cubic F6 Ir1 Na1 Rb2 (Fm3̄m, No. 225)
functional: ML-r²SCAN shifted to the HSE06 gap
Abbe value: 81

triclinic C₂₁H₁₇BrIN₃O₂ (P1, No. 1)
functional: ML-r²SCAN+rVV10 shifted to the HSE06 gap
Abbe value: 18.9

hexagonal H6 In1 Nb1 O6 V2 (P6₃mc, No. 186)
functional: ML-r²SCAN+rVV10 shifted to the HSE06 gap
Abbe value: 15.6

LuAl(BO3)2 (R-3)
functional: ML-r²SCAN shifted to the HSE06 gap
Abbe value: 75

cubic Cs2 F6 Li1 Sc1 (Fm3̄m, No. 225)
functional: ML-r²SCAN shifted to the HSE06 gap + SOC
Abbe value: 90

KMg2V2Cl7 (C2/m)
functional: ML-r²SCAN+rVV10 shifted to the HSE06 gap
Abbe value: 36.3

monoclinic C₁₂H₁₂CaO₆ (C2/c, No. 15)
functional: ML-r²SCAN+rVV10 shifted to the HSE06 gap
Abbe value: 20.3

hexagonal Ga1 Mn1 S7 Sc3 (P6₃, No. 173)
functional: ML-r²SCAN shifted to the HSE06 gap
Abbe value: 9.4

orthorhombic Co2 F12 Mg3 (Pnma, No. 62)
functional: ML-r²SCAN shifted to the HSE06 gap
Abbe value: 34.2

orthorhombic F7 Fe1 Ge1 (Pnna, No. 52)
functional: ML-r²SCAN+U shifted to the HSE06 gap
Abbe value: 48.6

Ca5SnTe3F26 (Pmmm)
functional: ML-r²SCAN shifted to the HSE06 gap
Abbe value: 52.9

monoclinic Hf1 Mo1 O5 (C2/c, No. 15)
functional: ML-r²SCAN shifted to the HSE06 gap
Abbe value: 19.4